Surrogate-model predictions for possibly hypothetical materials

ML-HSE06 gives Li$_{4}$Al$_{2}$AgB$_{2}$AuS$_{11}$ in I4$_{1}$/a a Δn of 0.18.